ML estimates for materials that may not exist

Tl2Rb2GeO4 (P21/m)
functional: ML-r2SCAN+rVV10
conduction-band effective mass: 0.6 m₀

Zn2KIO6 (R-3)
functional: ML-DFT-HSE06
predicted band gap E_g: 4.0 eV

Zn2Mg3Y2 (C2/m), (100) face
functional: ML-DFT-r2SCAN
surface energy σ: 1.1 J/m²

AgSiTe2 (P43212)
functional: ML-DFT-HSE06
predicted band gap E_g: 1.7 eV

film of a-Zr0.8Sn0.2O2 on Si
functional: ML-r2SCAN with hybrid band edges
remark: a learned potential made the glass; this method failed a lab check
electron injection barrier: 0.8 eV

TiCr2O8 (C2/m), neutral oxygen monovacancy, oxygen-rich environment
functional: ML-r2SCAN+rVV10
ΔE_f: 1.9 eV

TiGa5O4 (P21/c)
functional: ML-DFT-r2SCAN
predicted band gap E_g: 0.0 eV

Ni3Al on AlGaN2(10-10)
functional: ML-DFT-r2SCAN
energy per unit interface area: 2.0 J/m²